# Approximate values from a learned model for real and hypothetical materials (not first-principles results)

[ML-r²SCAN+rVV10] P₅SbO₁₅ [#85]: cohesive energy = 5.04 eV atom⁻¹